A fitted model's guesses.

ML-r²SCAN with spin–orbit coupling gives C6H8N12Zn (space group P-1) a linear-in-k valence-band spin-splitting parameter of 0.000 eV Å.